ML estimates for possibly hypothetical materials:

Si3Ge2PtSe9 (P-42_1c); ML-r²SCAN+rVV10; predicted ∂Eg/∂(ln V) 2.70 eV
KAl7Si2F30 (P-3); ML-r²SCAN; predicted ∂Eg/∂(ln V) -4.81 eV
SrSb(PO4)2 (C2/m); ML-r²SCAN; predicted ∂Eg/∂(ln V) 0.09 eV
elpasolite Cs2KEuF6; ML-r²SCAN+U; predicted ∂Eg/∂(ln V) -0.11 eV
BaRaBiI3O13 (P21/c); ML-r²SCAN+rVV10; predicted ∂Eg/∂(ln V) 0.70 eV
BaMgMn2VF13 (R3); ML-r²SCAN+U; predicted ∂Eg/∂(ln V) 1.28 eV
K2NaAlO3 (P-1); ML-r²SCAN; predicted ∂Eg/∂(ln V) -5.51 eV
Cs2VHf6Br18 (R-3); ML-r²SCAN+rVV10; predicted ∂Eg/∂(ln V) 0.56 eV
RbPO2S (P-1); ML-r²SCAN+rVV10; predicted ∂Eg/∂(ln V) -2.20 eV
K5In3BrF17 (P4_2nm); ML-r²SCAN; predicted ∂Eg/∂(ln V) -0.03 eV
ordered Ba0.5Sr0.5NaAgO4 (C2/c); ML-r²SCAN+rVV10; predicted ∂Eg/∂(ln V) 0.02 eV
MgAl2CoAsO8 (P-1); ML-r²SCAN+U; predicted ∂Eg/∂(ln V) -2.29 eV